# Machine-learning estimates for real and hypothetical materials (not first-principles results)

At the ML-r²SCAN+rVV10 with HSE06 band edges level, Na(110) on TiO2(101) (rutile structure) shows a barrier height Φ$_{Bn}$ of 0.2 eV.

According to ML-DFT-PBEsol, cubic ZrCaO$_{3}$ [No. 221] (remark: without LO-TO splitting) has a highest phonon wavenumber at q = 0 (without LO–TO splitting) of 596 1/cm.

According to ML-r²SCAN+rVV10 with HSE06 band edges, Bi$_{2}$In$_{4}$S$_{9}$(001)/SrBi$_{2}$O$_{4}$(100) has a valence band offset (film relative to the substrate) of 0.5 eV.

According to ML-DFT-r2SCAN, tetragonal Zn$_{4}$MnHf$_{5}$ [No. 123] has a predicted VBM–CBM gap of 0.0 eV.

According to ML-DFT-r2SCAN, the Al(As) alloy at 550 K has a grain boundary segregation free energy of -0.5 eV.

At the ML-DFT-r2SCAN level, a neutral missing Sc atom in rhombohedral ScBi$_{3}$O$_{6}$ [No. 148] (scandium chemical potential at its upper limit) shows a formation energy E$_{f}$ of 11.2 eV.

According to ML-DFT-r2SCAN, SiSrAlO$_{x}$N$_{y}$ glass (Si:Sr:Al = 55:32:13, O:N = 89:11) (remark: a learned potential made the glass) has a predicted bandgap with tail states of 3.7 eV.

According to ML-DFT-r2SCAN, a ZrGa$_{2}$ contact on CdTe(110) has a specific interface energy γ$_{i}$ of 0.8 J/m2.

According to ML-r²SCAN+U, cubic Ba$_{2}$GeReO$_{6}$ [No. 225] (remark: without LO-TO splitting) has a highest phonon wavenumber at q = 0 (without LO–TO splitting) of 748 1/cm.

At the ML-DFT-HSE06 level, Cr substituting for Sb in cubic RuNbSb [No. 216] (remark: further charges may be stable) shows an acceptor level (0/1−) above E$_{v}$ of 0.3 eV.

At the ML-r²SCAN+rVV10 level, orthorhombic ZnH$_{29}$C$_{30}$N$_{11}$ [No. 60] shows a CBM effective mass of 5 m₀.

At the ML-r²SCAN+U level, orthorhombic CoErO$_{3}$ (evaluated at temperature T = 300 K) shows a lattice thermal conductivity without isotope scattering of 11 W m-1 K-1.